At the ML-DFT-r2SCAN level, an amorphous SiO2–HfO2 dielectric stack incorporating a layer of Mo–Ba–O with cation fractions of 75% Mo and 25% Ba (remark: a learned potential made the glass; this method failed a lab check; the HfO2 is largely crystalline) shows a ΔVth of -0.675 V.

At the ML-DFT-r2SCAN level, a dilute S impurity in fcc silver shows a heat of solution with respect to the pure elemental solute of 0.40 eV.

According to ML-DFT-r2SCAN, Ba4V2Te9 in P-6m2 (remark: without LO-TO splitting) has an ω_max(Γ) of 254 cm⁻¹.

At the ML-DFT-r2SCAN level, the (100) surface of CaTiN2 in P4/nmm (from the bulk band edges) shows an ionization energy of 3.63 eV.

According to ML-DFT-r2SCAN, K2NaBO3 in C2 has an electron band mass of 0.53 m_e.

At the ML-r2SCAN+rVV10 level, TaN(001) (rock salt type) covered by RuAl(110) (remark: this method failed a lab check) shows a work of separation of 3.48 J/m2.

According to ML-DFT-r2SCAN, MoSb2S in P21/m has a formation energy per atom of -0.30 eV/atom.

At the ML-r2SCAN+rVV10 level, KRb2Nb6Se16I9 in P21 shows a predicted Eg of 1.20 eV.

According to an ML model of a dielectric-dependent hybrid + SOC, the interface of K0.5Na0.5TaO3 with Sr0.5Ca0.5Zr0.5Hf0.5O3, pseudomorphic on SrSnO3(001) (remark: this method failed a lab check) has a VBO (K0.5Na0.5TaO3 − Sr0.5Ca0.5Zr0.5Hf0.5O3) of 0.43 eV.

According to ML-r2SCAN+rVV10 with HSE06 band edges, tetragonal AlInP2(112) [zincblende (110)]/rhombohedral BaTiO3(11-20), fit 2 has a VBO (AlInP2 − BaTiO3) of 3.18 eV.

According to ML-r2SCAN+rVV10 with HSE06 band edges, tetragonal CuAlS2(101)/tetragonal AlInP2(112) [zincblende (110)] has a VBO (CuAlS2 − AlInP2) of -0.24 eV.

At the ML-DFT-r2SCAN level, Na8Li10Np2Se13 in P4/nmm (remark: without LO-TO splitting) shows an ω_max(Γ) of 396 cm⁻¹.

At the ML-r2SCAN+rVV10 level, orthorhombic Ag2SiO3(010) deposited on rhombohedral Sb2Te3(0001) (remark: this method failed a lab check) shows a work of separation of 0.62 J/m2.

According to ML-r2SCAN+rVV10, Si15H8Br2N2 in Cc has an effective mass of holes of 1.43 m_e.

At the ML-DFT-r2SCAN level, FeNi23As4P3 in C2/c shows a formation energy per atom of -0.25 eV/atom.

At the ML-r2SCAN+rVV10 level, TiO2(101) (anatase type) covered by Cu(001) (remark: this method failed a lab check) shows a work of separation of 0.95 J/m2.

According to ML-DFT-r2SCAN, the (101) facet of Pa2O2Te in I4/mmm has a work function φ of 2.98 eV.

According to ML-DFT-r2SCAN, the (001) facet of calcium carbonate in P-1 (from the bulk band edges) has an ionization energy of 6.67 eV.

According to ML-r2SCAN+rVV10, Pm-3m TmTl(100) on Cmcm CaSeO4(010) (remark: this method failed a lab check) has a work of separation of 5.03 J/m2.

According to an ML model of a dielectric-dependent hybrid + SOC, Na0.5Ag0.5NbO3/LaAl0.75In0.25O3 on PbTiO3(001) (remark: this method failed a lab check) has a CBO (LaAl0.75In0.25O3 − Na0.5Ag0.5NbO3) of 3.00 eV.

At the ML-DFT-r2SCAN level, strontium magnesium molybdate double perovskite in P21/c (evaluated at temperature T = 300 K) shows a lattice thermal conductivity without isotope scattering of 2.78 W/m-K.

At the ML-DFT-r2SCAN level, Co4Ni4Ir5 in I4/m shows a plasma energy of 3.62 eV.

At the ML-DFT-r2SCAN level, the (100) facet of AlGa2Co3Si18Ru18 in C2/m shows a work function φ of 4.77 eV.

According to ML-DFT-r2SCAN, a-Ca-Si-B-Al-O-N (cation ratio Ca:Si:B:Al = 35:31:25:9, N/(N+O) = 0.1) (remark: a learned potential made the glass) has an ε(0) of 8.0.